ML estimates for materials that may not exist.

Task: estimate the ML-r2SCAN+rVV10 with HSE06 band edges result for triclinic HfZrO₄(001) [baddeleyite (001)] with a Ru(101̄1) overlayer (remark: this method failed a lab check).
Answer: n-type Schottky barrier 1.8 eV

Task: estimate the ML-r2SCAN+rVV10 with HSE06 band edges result for HfS₂(0001) with an Ag(110) overlayer (remark: this method failed a lab check).
Answer: n-type Schottky barrier 0.2 eV

Task: estimate the ML-r2SCAN+rVV10 with HSE06 band edges result for PbS(100) with a FeNi(001) overlayer (remark: this method failed a lab check).
Answer: n-type Schottky barrier 0.0 eV

Task: estimate the ML-r2SCAN+rVV10 with HSE06 band edges result for Fm-3m Pd(100) on P63/mmc InSe(0001) (remark: this method failed a lab check).
Answer: n-type Schottky barrier 0.2 eV

Q: What does ML-r2SCAN+rVV10 with HSE06 band edges give for CuInSe₂(110) with a Ni(100) overlayer (remark: this method failed a lab check)?
A: The n-type Schottky barrier is -0.2 eV.

Task: estimate the ML-r2SCAN+rVV10 with HSE06 band edges result for Bi₂Se₃O₁₀(110) with a SiTe₂(0001) overlayer (remark: this method failed a lab check).
Answer: n-type Schottky barrier 1.8 eV

Task: estimate the ML-r2SCAN+rVV10 with HSE06 band edges result for Fm-3m Ni(110) on Cm ScAl3N4(010) [wurtzite (11-20)] (remark: this method failed a lab check).
Answer: n-type Schottky barrier 2.5 eV

Q: What does ML-r2SCAN+rVV10 with HSE06 band edges give for PtS(100) with a MgAg(100) overlayer (remark: this method failed a lab check)?
A: The n-type Schottky barrier is 0.7 eV.

Q: What does ML-r2SCAN+rVV10 with HSE06 band edges give for Ga₄GeO₈(001) with a TiSi(210) overlayer (remark: this method failed a lab check)?
A: The n-type Schottky barrier is 0.5 eV.

Q: What does ML-r2SCAN+rVV10 with HSE06 band edges give for BiOF(001) with a ScSb(100) overlayer (remark: this method failed a lab check)?
A: The n-type Schottky barrier is 0.1 eV.

Q: What does ML-r2SCAN+rVV10 with HSE06 band edges give for RbCl(110) with a TiAl₃(001) overlayer (remark: this method failed a lab check)?
A: The n-type Schottky barrier is 1.4 eV.

Task: estimate the ML-r2SCAN+rVV10 with HSE06 band edges result for Pm-3m MgAg(111) on P21/c Ba3P14(011) (remark: this method failed a lab check).
Answer: n-type Schottky barrier 0.6 eV

Q: What does ML-r2SCAN+rVV10 with HSE06 band edges give for Pm-3m MgAu(100) on I4/mmm RbAgO(110) (remark: this method failed a lab check)?
A: The n-type Schottky barrier is 0.4 eV.

Task: estimate the ML-r2SCAN+rVV10 with HSE06 band edges result for Lu₂SiO₅(111̄) with a Nb₅Si₃(110) overlayer (remark: this method failed a lab check).
Answer: n-type Schottky barrier 1.7 eV

Q: What does ML-r2SCAN+rVV10 with HSE06 band edges give for NdSF(001) with a Rh(100) overlayer (remark: this method failed a lab check; 4f levels left out)?
A: The n-type Schottky barrier is -0.1 eV.

Task: estimate the ML-r2SCAN+rVV10 with HSE06 band edges result for cubic ZnS(110) with a TaIr₃(100) overlayer (remark: this method failed a lab check).
Answer: n-type Schottky barrier 1.1 eV